Machine-learning estimates, not calculations

W substituting for Zr and Li at a site normally held by Zr on neighbouring sites in monoclinic ZrO2 was studied in ML-HSE06 (remark: shallow levels aren't counted), where its ε(-1/-2) − E_V equals 3.65 eV.